# Surrogate-model predictions for materials that may not exist

At the ML-r²SCAN+rVV10 level, Cs2PtCl4 [P4/mmm, #123] (evaluated at temperature T = 300 K) shows a lattice thermal conductivity (c) of 0.69 W/(m K).